Estimated by a model fitted to DFT

{"compound": "cubic ZrMo2(110) on top of monoclinic Pd7Se2(001)", "method": "ML-estimated r2SCAN+rVV10", "work of separation per unit area [J m-2]": 4.5}
{"compound": "spinel ZnRh2O4(110) on top of cubic ZnGa2O4(110)", "method": "ML-estimated r2SCAN+rVV10", "work of separation per unit area [J m-2]": 4.56}
{"compound": "MAX-phase V2GaC(0001) on top of rhombohedral RbLaS2(0001)", "method": "ML-estimated r2SCAN+rVV10", "remark": "this method failed a lab check: work of separation", "work of separation per unit area [J m-2]": 0.39}
{"compound": "I-42d CuAlS2(101) on P-4m2 AlInAs2(112) [zincblende (110)]", "method": "ML-estimated r2SCAN+rVV10", "work of separation per unit area [J m-2]": 0.8}
{"compound": "cubic LaSb(100) on top of cubic CaF2(111)", "method": "ML-estimated r2SCAN+rVV10", "remark": "this method failed a lab check: work of separation", "work of separation per unit area [J m-2]": 0.45}
{"compound": "cubic Nb3Ge(110) on top of orthorhombic ScAlO3(100)", "method": "ML-estimated r2SCAN+rVV10", "remark": "this method failed a lab check: work of separation", "work of separation per unit area [J m-2]": 2.33}
{"compound": "I41/amd Mo2N(001) on R3m NiS(02-21)", "method": "ML-estimated r2SCAN+rVV10", "work of separation per unit area [J m-2]": 2.51}
{"compound": "cubic TiRu(111) on top of face-centered cubic Pt(111)", "method": "ML-estimated r2SCAN+rVV10", "work of separation per unit area [J m-2]": 5.3}
{"compound": "fcc Cu(100) on top of trigonal Co2AlSi2(11-20)", "method": "ML-estimated r2SCAN+rVV10", "work of separation per unit area [J m-2]": 3.06}
{"compound": "cubic LaRh2(110) on top of cubic La2Hf2O7(110)", "method": "ML-estimated r2SCAN+rVV10", "remark": "this method failed a lab check: work of separation", "work of separation per unit area [J m-2]": 1.3}
{"compound": "B2 NdHg(111) on top of rutile-type IrO2(101)", "method": "ML-estimated r2SCAN+rVV10", "work of separation per unit area [J m-2]": 4.01}
{"compound": "cotunnite-type BaH2(001) on top of tetragonal SnF4(001)", "method": "ML-estimated r2SCAN+rVV10", "work of separation per unit area [J m-2]": 0.87}
{"compound": "body-centered cubic Nb(100) on top of orthorhombic ScAlO3(100)", "method": "ML-estimated r2SCAN+rVV10", "remark": "this method failed a lab check: work of separation", "work of separation per unit area [J m-2]": 2.13}
{"compound": "hexagonal NbSe2(0001) on top of cubic BAs(111)B", "method": "ML-estimated r2SCAN+rVV10", "remark": "this method failed a lab check: work of separation", "work of separation per unit area [J m-2]": 1.16}
{"compound": "Pm-3m TaIr3(110) on Pm-3m SrTl(110)", "method": "ML-estimated r2SCAN+rVV10", "work of separation per unit area [J m-2]": 3.29}
{"compound": "Fm-3m Na2Se(110) on Pnma Sb2Se3(100)", "method": "ML-estimated r2SCAN+rVV10", "work of separation per unit area [J m-2]": 0.28}
{"compound": "TiSi2(001) [Fddd] on top of fcc Cu(111)", "method": "ML-estimated r2SCAN+rVV10", "work of separation per unit area [J m-2]": 2.99}
{"compound": "Pm-3m LaPb3(100) on I-42d ZnSiAs2(100)", "method": "ML-estimated r2SCAN+rVV10", "remark": "this method failed a lab check: work of separation", "work of separation per unit area [J m-2]": 1.03}
{"compound": "polar orthorhombic hafnia-type ZrO2(210)–Pd(001) interface", "method": "ML-estimated r2SCAN+rVV10", "remark": "this method failed a lab check: a work of adhesion's change between two substrates", "interface separation energy [J m-2]": 1.41}
{"compound": "cubic Laves phase ZrW2(110) on top of hexagonal MoN(10-10)", "method": "ML-estimated r2SCAN+rVV10", "work of separation per unit area [J m-2]": 4.37}
{"compound": "Fm-3m Rh(100) on Pm-3m Fe4N(100)", "method": "ML-estimated r2SCAN+rVV10", "work of separation per unit area [J m-2]": 6.61}
{"compound": "monoclinic MoO2(10-1) on top of trigonal Ag2F(10-10)", "method": "ML-estimated r2SCAN+rVV10", "work of separation per unit area [J m-2]": 0.76}
{"compound": "Imma BaAg2(121) on Pnma Ni2Si(001)", "method": "ML-estimated r2SCAN+rVV10", "work of separation per unit area [J m-2]": 2.12}
{"compound": "D019 Ti3Al(0001) on top of orthorhombic ScAlO3(110)", "method": "ML-estimated r2SCAN+rVV10", "remark": "this method failed a lab check: work of separation", "work of separation per unit area [J m-2]": 2.15}
{"compound": "P-31c Ti3O(0001) on F-43m InAs(111)A", "method": "ML-estimated r2SCAN+rVV10", "remark": "this method failed a lab check: work of separation", "work of separation per unit area [J m-2]": 2.56}
{"compound": "Fm-3m Co2FeAl(111) on P63mc CdS(10-10)", "method": "ML-estimated r2SCAN+rVV10", "remark": "this method failed a lab check: work of separation", "work of separation per unit area [J m-2]": 1.92}
{"compound": "hexagonal Ti(10-10) on top of α-Al(100)", "method": "ML-estimated r2SCAN+rVV10", "work of separation per unit area [J m-2]": 3.67}
{"compound": "hexagonal Tm(0001) on top of monoclinic Y2GeO5(20-1)", "method": "ML-estimated r2SCAN+rVV10", "remark": "this method failed a lab check: work of separation", "work of separation per unit area [J m-2]": 2.41}
{"compound": "cubic Xe(111) on top of orthorhombic LiB3O5(100)", "method": "ML-estimated r2SCAN+rVV10", "work of separation per unit area [J m-2]": 0.2}
{"compound": "oP10-CrB4(101) on top of rhombohedral NdAlO3(01-12)", "method": "ML-estimated r2SCAN+rVV10", "remark": "this method failed a lab check: work of separation", "work of separation per unit area [J m-2]": 1.78}
{"compound": "cubic Cs2SnCl6(110) on top of cubic RbI(110)", "method": "ML-estimated r2SCAN+rVV10", "work of separation per unit area [J m-2]": 0.27}
{"compound": "face-centered cubic Au(100) on top of tetragonal Ni2B(101)", "method": "ML-estimated r2SCAN+rVV10", "work of separation per unit area [J m-2]": 2.97}